Compound & Symmetry & Functional & Formation enthalpy with spin-orbit coupling [eV atom⁻¹] \\
\hline
Sc$_5$HfAl$_4$ & Pmn2$_1$ & ML-r2SCAN meta-GGA & -0.3 \\
LaTiSi & P4/nmm & ML-r2SCAN meta-GGA & -0.6 \\